1. NaLaZn<sub>10</sub> [Pmmm, No. 47]: ML-r2SCAN elastic constant (C12) 45 GPa
2. CuCoSn [P4/nmm, No. 129]: ML-r2SCAN elastic constant (C12) 82 GPa